Output of a DFT surrogate (not calculations):

a-Fe-B-Co-W (22 at.% B, 14 at.% Co and 10 at.% W, balance Fe) was studied in ML-r²SCAN (remark: a learned potential made the glass), where its density equals 9.21 g/cm³.
melt-quenched amorphous ZrHfAlON (28 at.% Zr, 7.9 at.% Hf, 1.9 at.% Al, 37.3 at.% O and 24.9 at.% N) was studied in ML-r²SCAN+rVV10 (remark: a learned potential made the glass), where its density equals 6.43 g/cm³.
Within ML-r²SCAN, a-Ta-Cu-Ir-Pt (25 at.% Cu, 7 at.% Ir and 6 at.% Pt, balance Ta) (remark: a learned potential made the glass) is found to have a density of 15.54 g/cm³.
melt-quenched amorphous SiS$_{9}$ was studied in ML-r²SCAN+rVV10 (remark: a learned potential made the glass), where its density equals 2.05 g/cm³.
melt-quenched amorphous silicon aluminum calcium oxide (Al/(Si+Al+Ca) = 0.38, Ca/(Si+Al+Ca) = 0.05) was studied in ML-r²SCAN+rVV10 (remark: a learned potential made the glass), where its density equals 2.49 g/cm³.
Within ML-r²SCAN+rVV10, amorphous Al71Sr29 oxide (remark: a learned potential made the glass) is found to have a density of 3.47 g/cm³.
amorphous In59Si36Sn5 oxide was studied in ML-r²SCAN+rVV10 (remark: a learned potential made the glass), where its density equals 5.23 g/cm³.
melt-quenched amorphous aluminum indium tin oxide (In/(Al+In+Sn) = 0.34, Sn/(Al+In+Sn) = 0.32) was studied in ML-r²SCAN+rVV10 (remark: a learned potential made the glass), where its density equals 5.74 g/cm³.
Within ML-r²SCAN+rVV10, melt-quenched amorphous hafnium titanium tantalum oxide (Ti/(Hf+Ti+Ta) = 0.26, Ta/(Hf+Ti+Ta) = 0.07) (remark: a learned potential made the glass) is found to have a density of 8.08 g/cm³.
melt-quenched amorphous La-B-O (cation ratio La:B = 53:47) was studied in ML-r²SCAN+rVV10 (remark: a learned potential made the glass), where its density equals 5.01 g/cm³.
Within ML-r²SCAN, amorphous Fe66B20P8Ga6 (remark: a learned potential made the glass) is found to have a density of 7.11 g/cm³.
Within ML-r²SCAN+rVV10, amorphous Ta54Al46 oxide (remark: a learned potential made the glass) is found to have a density of 6.10 g/cm³.